This document contains no calculations or measurements, only machine-learned estimates of what each named method would give. Some random noise has been added.

For reference, the surrogate r2SCAN segregation energy for Se at a site normally held by Si at an interface site in the Ni2Si/SiGe(001) stack (remark: an idealized interface) is -1.64 eV.
In this work, the relaxed work of separation for a film of Nb(110) on rock salt-type TiN(110) with 3.4 Cl atoms per square nanometre at the interface (remark: this method has passed no lab check, and failed one on pairs that react) at the surrogate r2SCAN+rVV10 level is 2.0 J/m².
According to surrogate r2SCAN, the segregation energy per dopant atom for a substitutional Bi atom at an interface site in the TiAl/Si(001) stack (remark: an idealized interface) equals about -1.81 eV.
The surrogate r2SCAN data give the interfacial segregation energy for an interstitial C atom at an interface site in the CoSi/Si(111) stack (remark: an idealized interface) as -1.93 eV.
What does surrogate r2SCAN give for the segregation energy of Se occupying one Si site at the junction of Ni (fcc) and Si(001) (remark: an idealized interface)? -1.89 eV.
As for the 1NN complex of one Zr atom in an interstitial position with the Li_Si substitutional defect in silicon, the association energy (energy released on pairing, with all species neutral) with surrogate HSE06 comes out at 3.0 eV.
Question: For Nb(110) on anti-CdI2-type Ta2C(01-11) with 1/4 ML of F between them (remark: not checked against measurements), what is the interfacial work of separation (both surfaces relaxed, impurity retained by the one that binds it more strongly) in surrogate r2SCAN? Answer: 2.26 J/m2.
In the case of the Sb-on-Si substitution located at the Si(001)/amorphous Zr0.9Al0.1O1.95 boundary (remark: an idealized interface; a learned potential made the glass), the bulk-to-interface transfer energy (dopant energy at the best interface site minus that in the semiconductor) from surrogate r2SCAN is -0.6 eV.
We consider a complex of Li at a site normally held by Si and the P_Si substitutional defect at nearest-neighbour separation in Si (Fd-3m), for which the surrogate HSE06 binding energy (cost of moving the two defects far apart, all species neutral) is about 2.2 eV.
